Machine-learning estimates, not calculations

Within estimated r2SCAN+rVV10, Pm-3m Ti3InN(100) on Fm-3m ScSb(100) is found to have an interfacial work of separation of 3.07 J m-2. Within estimated r2SCAN+rVV10, the fluorite-structured CaF₂(110)–K(110) interface (remark: this method failed a lab check: a work of adhesion's change between two substrates) is found to have an interfacial work of separation of 0.39 J m-2. Ni(111) on ReB2(11−20) (rhenium diboride structure) was studied in estimated r2SCAN+rVV10 (remark: this method has passed no lab check, and failed one on pairs that react), where its interfacial work of separation equals 4.77 J m-2. Within estimated r2SCAN+rVV10, Nd₂O₂Se(01-11) grown on BaMg₂Bi₂(10-11) is found to have an interfacial work of separation of 0.64 J m-2. Within estimated r2SCAN+rVV10, Y₂C₃(110) grown on ZnSnP₂(110) (remark: this method failed a lab check: work of separation) is found to have an interfacial work of separation of 2.3 J m-2. Within estimated r2SCAN+rVV10, MoP₂(010) grown on CrO₂(110) is found to have an interfacial work of separation of 1.34 J m-2. ScPdSb(110) grown on DyNiSb(110) was studied in estimated r2SCAN+rVV10, where its interfacial work of separation equals 2.76 J m-2. Mo₃Te₄(01-12) grown on MoSi₂(001) was studied in estimated r2SCAN+rVV10, where its interfacial work of separation equals 0.89 J m-2. Within estimated r2SCAN+rVV10, WSi₂(101) grown on ZrSi₂(001) is found to have an interfacial work of separation of 2.81 J m-2. RuB₂(110) grown on PrCd(110) was studied in estimated r2SCAN+rVV10, where its interfacial work of separation equals 3.22 J m-2. Within estimated r2SCAN+rVV10, CuAl(001) grown on LaCuOS(102) (remark: this method failed a lab check: work of separation) is found to have an interfacial work of separation of 1.69 J m-2. Within estimated r2SCAN+rVV10, Fm-3m RbH(110) on Pnma SrH2(001) is found to have an interfacial work of separation of 0.47 J m-2. SnS(100) grown on SrMg₂N₂(10-11) was studied in estimated r2SCAN+rVV10, where its interfacial work of separation equals 0.53 J m-2. Within estimated r2SCAN+rVV10, CuTe(001) grown on Ba₂PbO₄(001) (remark: this method failed a lab check: work of separation) is found to have an interfacial work of separation of 0.35 J m-2. Fm-3m KCl(100) on Fm-3m Xe(110) was studied in estimated r2SCAN+rVV10, where its interfacial work of separation equals 0.1 J m-2. Within estimated r2SCAN+rVV10, CaTi₂O₄(021) grown on Mo(110) is found to have an interfacial work of separation of 3.66 J m-2.